GaNiBaP$_2$ in I$\bar{4}$m2, no. 119 by ML-r2SCAN -> ε$_2$ at 0.5 eV excluding the intraband (Drude) term 25.2
Ti4ZnC2La in P-6m2 by ML-r2SCAN -> ε$_2$ at 0.5 eV excluding the intraband (Drude) term 62
BiCo$_2$CrC in P4/mmm, no. 123 by ML-r2SCAN -> ε$_2$ at 0.5 eV excluding the intraband (Drude) term 29.8
ReZn$_2$Rh$_3$ in Cmmm, no. 65 by ML-r2SCAN -> ε$_2$ at 0.5 eV excluding the intraband (Drude) term 55
Y2Sc4Ge3Si in P-4m2 by ML-r2SCAN -> ε$_2$ at 0.5 eV excluding the intraband (Drude) term 26.2
SrCa$_2$H$_7$Pt$_2$ in P3m1, no. 156 by ML-r2SCAN -> ε$_2$ at 0.5 eV excluding the intraband (Drude) term 8.5
La2RhPt3Sb4 in P-4m2 by ML-r2SCAN -> ε$_2$ at 0.5 eV excluding the intraband (Drude) term 56
Ca4NiSi3 in Pmm2 by ML-r2SCAN -> ε$_2$ at 0.5 eV excluding the intraband (Drude) term 17.8
AuHf$_4$La$_5$ in P4/mmm, no. 123 by ML-r2SCAN -> ε$_2$ at 0.5 eV excluding the intraband (Drude) term 83
Ag$_2$Y$_5$As in I4/mcm, no. 140 by ML-r2SCAN -> ε$_2$ at 0.5 eV excluding the intraband (Drude) term 63
Ga$_2$CoHf in Cmcm, no. 63 by ML-r2SCAN -> ε$_2$ at 0.5 eV excluding the intraband (Drude) term 27.4
Fe$_9$Cu$_9$N$_{16}$ in P$\bar{4}$2m, no. 111 by ML-r2SCAN -> ε$_2$ at 0.5 eV excluding the intraband (Drude) term 39.0